# Approximate values from a learned model for known or invented materials

According to ML-r2SCAN+rVV10, Nb(110) on C-ended WC(0001) (tungsten carbide structure) (remark: this method failed a lab check) has an interfacial work of adhesion (bounded above by 2γ of the metal) of 4.8 J/m^2.
According to ML-r2SCAN+rVV10, Sc(0001) on Sr2TiO4(001) (K2NiF4 structure) (remark: this method failed a lab check) has an interfacial work of adhesion (bounded above by 2γ of the metal) of 1.7 J/m^2.